ML-r2SCAN+rVV10 predicts that amorphous Cu84Si16 oxide (remark: a learned potential made the glass) has a ΔE_form of -1.51 eV per atom.